According to ML-DFT-r2SCAN, a dilute Al solute in Ti (P63/mmc) has a heat of solution from its element of -1.01 eV. According to ML-r2SCAN, quasi-harmonic to first order, MAX-phase GaSc2C has a mean linear thermal expansion at 300 K by r2SCAN of 10.4 10⁻⁶/K. At the ML-DFT-r2SCAN level, amorphous Co64Ti15B21 (remark: a learned potential made the glass) shows a density of 7.58 g/cm³. At the ML-r2SCAN and r2SCAN+rVV10 level, AlAg3S3 (P2_1, no. 4) shows a static permittivity of 11.1. According to ML-DFT-r2SCAN, the GaCoSc (210) surface (Pnma, no. 62) has a work function of 4.01 eV. At the ML-DFT-r2SCAN level, the AlMn3Hf2 (11-22) surface (P6_3/mmc, no. 194) shows a work function of 3.94 eV. At the ML-DFT-HSE06 level, RhSrF6 (R-3m, no. 166) shows an electronic permittivity of 2.73. At the ML-r2SCAN and r2SCAN+rVV10 level, Zn3CaTe4 (P-43m, no. 215) shows a static permittivity of 9.9.